Estimated by a model fitted to DFT

## rutile (TiO2), Al on Ti's site next to interstitial K
estimated HSE06 results
complex binding energy with E_F at mid-gap: 0.19 eV

## hafnon (HfSiO4), single Be atom replacing Si paired with Sn at a site normally held by Hf at nearest-neighbour distance
estimated HSE06 results
remark: shallow levels aren't counted
E(-2/-4) − E_VBM: 5.93 eV

## diamond cubic Si in Fd-3m, La on Si's site next to interstitial Li
estimated HSE06 results
remark: shallow levels aren't counted
thermodynamic +2/+1 level above the valence band: 0.19 eV

## CdTe in F-43m, barium migration by the vacancy mechanism, zinc-blende, on Cd's site, paired with a vacancy of Cd, charge -2
ML-predicted r2SCAN results
rate-limiting migration barrier: 1.64 eV